Within ML-HSE, F8H28Cl8As4O2Sn (P-1) is found to have an estimated energy gap of 4.68 eV.